Formula	Symmetry	Case	Functional	Ionization energy [eV]
Ti(SO4)(OH)2 (1-20) surface	No. 2	-	ML-r²SCAN	8.01
Li3In2N3	R-3m	(0001) surface	ML-r²SCAN	3.21
ordered K2Te0.5S0.5 (101) surface	No. 123	-	ML-r²SCAN	3.41
Cr15GeS24 (0001) surface	No. 148	-	ML-r²SCAN	5.33
Rb2ZrTe2 (010) surface	No. 72	-	ML-r²SCAN	2.25
CuHf2O5 (11-22) surface	No. 187	-	ML-r²SCAN	6.00
TlZnBO3	P-1	(112) surface	ML-r²SCAN+U+rVV10	5.76
Cs2MnSe2 (010) surface	No. 72	-	ML-r²SCAN+rVV10	2.90
Li19Zr9CN17	Cm	(310) surface	ML-r²SCAN	3.30
AgZnAlTe3 (010) surface	No. 9	-	ML-r²SCAN	5.38
Ba2Hf2As4RuO20 (010) surface	No. 9	-	ML-r²SCAN	6.73
Be4As2S (001) surface	No. 115	-	ML-r²SCAN+rVV10	4.94